Estimates for ideal, clean interfaces

[estimated r2SCAN+rVV10] Pa(110) (I4/mmm)/K2Te(111) (Fm-3m) interface (remark: this method failed a lab check: work of separation): work of separation = 0.74 J/m²
[estimated r2SCAN+rVV10] thortveitite-type Y2Si2O7(110)/Mg(0001) interface (remark: this method failed a lab check: a work of adhesion's change between two substrates): work of separation = 0.82 J/m²
[estimated r2SCAN+rVV10] GaSb(100) (F-43m)/LaSF(001) (P4/nmm) interface: work of separation = 0.42 J/m²
[estimated r2SCAN+rVV10] R3m GeTe(11-20) on I4/mmm KrF2(101): work of separation = 1.8 J/m²
[estimated r2SCAN+rVV10] BeTe(110) (F-43m)/BaZnO2(10-10) (P3121) interface: work of separation = 1.52 J/m²
[estimated r2SCAN+rVV10] P4/mbm YB4(001) on C2/m Nb2Se(001): work of separation = 1.79 J/m²
[estimated r2SCAN+rVV10] Pmmn CrSBr(001) on Pm-3m BaZrO3(110): work of separation = 0.3 J/m²
[estimated r2SCAN+rVV10] RuAs2(010) (Pnnm)/NaRhO2(0001) (R-3m) interface: work of separation = 0.88 J/m²